1. amorphous 73ZnO-15MgO-12SnO2 (mol%): ML-r²SCAN+rVV10 (remark: a learned potential made the glass) E 103 GPa
2. amorphous Al40Ta28Si23Hf9 oxynitride with 17% N: ML-r²SCAN+rVV10 (remark: a learned potential made the glass) E 126 GPa
3. a-As39Ge15Se46: ML-r²SCAN+rVV10 (remark: a learned potential made the glass) E 19 GPa
4. a-As18Si9Ge11Se62: ML-r²SCAN+rVV10 (remark: a learned potential made the glass) E 14 GPa
5. amorphous 31.3Al2O3-47.3MgO-21.4P2O5 (mol%): ML-r²SCAN+rVV10 (remark: a learned potential made the glass) E 100 GPa
6. amorphous 63.1B2O3-17.1In2O3-19.8SiO2 (mol%): ML-r²SCAN+rVV10 (remark: a learned potential made the glass) E 50 GPa
7. amorphous Hf25Ge38Mg37 alloy: ML-r²SCAN (remark: a learned potential made the glass; the modulus is about 15% above a fully relaxed glass's) E 80 GPa
8. amorphous Hf71Al22Lu7 oxide: ML-r²SCAN+rVV10 (remark: a learned potential made the glass) E 150 GPa
9. a-Y0.42Hf0.25Mg0.24La0.09O0.849N0.437: ML-r²SCAN+rVV10 (remark: a learned potential made the glass) E 114 GPa
10. a-Si44H48N8 (ρ = 1.704 g/cm³): ML-r²SCAN+rVV10 (remark: a learned potential made the glass) E 39 GPa
11. amorphous 68.2HfO2-13.6Sc2O3-18.2GeO2 (mol%): ML-r²SCAN+rVV10 (remark: a learned potential made the glass) E 134 GPa
12. amorphous Hf60Zr29Si11 oxide: ML-r²SCAN+rVV10 (remark: a learned potential made the glass) E 137 GPa
13. amorphous In49Zn45Si6 oxide: ML-r²SCAN+rVV10 (remark: a learned potential made the glass) E 100 GPa
14. amorphous In3Se97: ML-r²SCAN+rVV10 (remark: a learned potential made the glass) E 12 GPa
15. amorphous 52.7La2O3-47.3MgO (mol%): ML-r²SCAN+rVV10 (remark: a learned potential made the glass) E 84 GPa
16. amorphous 49.3TiO2-21.9Nb2O5-15.1Ta2O5-13.7SiO2 (mol%): ML-r²SCAN+rVV10 (remark: a learned potential made the glass) E 86 GPa
17. amorphous Si67Nb33 oxide: ML-r²SCAN+rVV10 (remark: a learned potential made the glass) E 59 GPa
18. amorphous 71.8HfO2-19.2Li2O-9Nb2O5 (mol%): ML-r²SCAN+rVV10 (remark: a learned potential made the glass) E 120 GPa
19. amorphous 73ZnO-22TiO2-5SiO2 (mol%): ML-r²SCAN+rVV10 (remark: a learned potential made the glass) E 95 GPa
20. amorphous 46SiO2-25.7HfO2-21.4ZrO2-7Al2O3 (mol%): ML-r²SCAN+rVV10 (remark: a learned potential made the glass) E 96 GPa
21. a-Sb20Se80: ML-r²SCAN+rVV10 (remark: a learned potential made the glass) E 16 GPa
22. amorphous Ca59Al41 oxide: ML-r²SCAN+rVV10 (remark: a learned potential made the glass) E 86 GPa
23. amorphous 41.5SiO2-35.2GeO2-19.7TiO2-3.6B2O3 (mol%): ML-r²SCAN+rVV10 (remark: a learned potential made the glass) E 52 GPa
24. amorphous 28.2Al2O3-51.3WO3-20.5SiO2 (mol%): ML-r²SCAN+rVV10 (remark: a learned potential made the glass) E 57 GPa
25. amorphous Al53Si47 oxynitride with 38% N: ML-r²SCAN+rVV10 (remark: a learned potential made the glass) E 168 GPa
26. a-Ag29Te60S11: ML-r²SCAN+rVV10 (remark: a learned potential made the glass) E 31 GPa
27. a-Ga50Al33S17: ML-r²SCAN+rVV10 (remark: a learned potential made the glass) E 79 GPa
28. a-B46N24Co30 (ρ = 2.186 g/cm³): ML-r²SCAN+rVV10 (remark: a learned potential made the glass) E 200 GPa
29. amorphous W69B22Hf9 alloy: ML-r²SCAN (remark: a learned potential made the glass; the modulus is about 15% above a fully relaxed glass's) E 244 GPa
30. a-Al49Sb17Se34: ML-r²SCAN+rVV10 (remark: a learned potential made the glass) E 52 GPa
31. amorphous Ti51Ga29Co20 alloy: ML-r²SCAN (remark: a learned potential made the glass; the modulus is about 15% above a fully relaxed glass's) E 118 GPa
32. amorphous B77Hf13Ta10 oxynitride with 22% N: ML-r²SCAN+rVV10 (remark: a learned potential made the glass) E 71 GPa